Machine-learning estimates, not calculations

estimated r2SCAN+rVV10 gives Pd(100) [Fm-3m] on Re(0001) [P6_3/mmc] a work per unit area to separate the interface into two free surfaces of 4.81 J m-2. estimated r2SCAN+rVV10 gives Ag(111) [Fm-3m] on HfW2(111) [Fd-3m] a work per unit area to separate the interface into two free surfaces of 3.16 J m-2. estimated r2SCAN+rVV10 predicts that HfC(100) [Fm-3m] on Y2BiO2(103) [I4/mmm] has a work per unit area to separate the interface into two free surfaces of 1.44 J m-2. estimated r2SCAN+rVV10 predicts that Al(001) on CoSi2(110) (fluorite structure) (remark: this method has passed no lab check, and failed one on pairs that react) has a reversible work per unit area to separate the interface into two free surfaces of 2.72 J m-2. estimated r2SCAN+rVV10 predicts that MoB(001) [I4_1/amd] on AuSn(10-10) [P6_3/mmc] has a work per unit area to separate the interface into two free surfaces of 1.76 J m-2. estimated r2SCAN+rVV10 predicts that NbIr(100) [P4/mmm] on InGaN2(010) [Pmc2_1] [wurtzite (10-10)] (remark: this method failed a lab check: work of separation) has a work per unit area to separate the interface into two free surfaces of 3.13 J m-2. estimated r2SCAN+rVV10 gives FeNi3(111) [Pm-3m] on WSe2(0001) [P6_3/mmc] (remark: this method failed a lab check: work of separation) a work per unit area to separate the interface into two free surfaces of 1.11 J m-2. estimated r2SCAN+rVV10 predicts that NdHg(110) [Pm-3m] on NaH(100) [Fm-3m] (remark: this method failed a lab check: work of separation) has a work per unit area to separate the interface into two free surfaces of 0.61 J m-2. estimated r2SCAN+rVV10 predicts that P63/mmc Ti3Al(20-21) on Im-3m Nb(110) has a work per unit area to separate the interface into two free surfaces of 4 J m-2. estimated r2SCAN+rVV10 predicts that P63/mmc Lu(10-10) on Pnma Co2Si(100) has a work per unit area to separate the interface into two free surfaces of 4.67 J m-2. estimated r2SCAN+rVV10 gives C2/m Sr2Ru3O10(100) on Pm-3m ZrRh3(110) a work per unit area to separate the interface into two free surfaces of 3.45 J m-2. estimated r2SCAN+rVV10 predicts that TiGa3(001) [I4/mmm] on Cu(100) [Fm-3m] has a work per unit area to separate the interface into two free surfaces of 2.95 J m-2.